| compound | symmetry | method | surface energy [J/m2] |
|---|---|---|---|
| TiNbRu2 (0 4 1) surface | Cmmm | ML-r2SCAN | 2.50 |